Estimated by a model fitted to DFT

PdSe2(001) (Pbca)/ZnGa2Te4(100) (I-4) junction
functional: surrogate r²SCAN+rVV10
interface separation energy: 0.29 J m-2

KTaO3(110) with a Mo(110) overlayer
functional: surrogate r²SCAN+rVV10
remark: this method failed a lab check: a work of adhesion's change between two substrates
work of interfacial separation per unit area: 1.59 J m-2

P6/mmm LaGa2(0001) on Fm-3m Ca(111)
functional: surrogate r²SCAN+rVV10
interface separation energy: 1.91 J m-2

SrZn2P2(0001) (P-3m1)/SiO2(001) (I-42d) junction
functional: surrogate r²SCAN+rVV10
interface separation energy: 1.15 J m-2

Y2BiO2(101) (I4/mmm)/InS(100) (Pnnm) junction
functional: surrogate r²SCAN+rVV10
remark: this method failed a lab check: work of separation
interface separation energy: 0.84 J m-2

Fe(110) (Im-3m)/HoTe(100) (Fm-3m) junction
functional: surrogate r²SCAN+rVV10
interface separation energy: 2 J m-2

ThTe(111) (Pm-3m)/NbB2(0001) (P6/mmm) junction
functional: surrogate r²SCAN+rVV10
interface separation energy: 3.92 J m-2

Fd-3m PrPt2(100) on Pm-3m SrHg(110)
functional: surrogate r²SCAN+rVV10
interface separation energy: 2.02 J m-2

Pnma CaZrO3(001) on I41/a ZrGeO4(001)
functional: surrogate r²SCAN+rVV10
interface separation energy: 1.67 J m-2

Cu6Sn5(100) (C2/c)/KMgH3(110) (Pm-3m) junction
functional: surrogate r²SCAN+rVV10
remark: this method failed a lab check: work of separation
interface separation energy: 0.86 J m-2

NbSi2(0001) (P6222)/CdSe(10-10) (P63mc) junction
functional: surrogate r²SCAN+rVV10
remark: this method failed a lab check: work of separation
interface separation energy: 1.24 J m-2

P-3m1 ZrTe2(0001) on P-1 Bi4O7(010)
functional: surrogate r²SCAN+rVV10
remark: this method failed a lab check: work of separation
interface separation energy: 0.26 J m-2

PrMg(110) (Pm-3m)/Li(110) (Im-3m) junction
functional: surrogate r²SCAN+rVV10
interface separation energy: 1.16 J m-2

baddeleyite-structured ZrO2(111) with a Zr(0001) overlayer
functional: surrogate r²SCAN+rVV10
remark: this method failed a lab check: a work of adhesion's change between two substrates
work of interfacial separation per unit area: 2.31 J m-2

Pm-3n Nb3Au(100) on I4/mmm Ca4As2O(001)
functional: surrogate r²SCAN+rVV10
remark: this method failed a lab check: work of separation
interface separation energy: 1.56 J m-2

Pnnm FeAs2(101) on P4/nmm BaZrN2(001)
functional: surrogate r²SCAN+rVV10
interface separation energy: 1.01 J m-2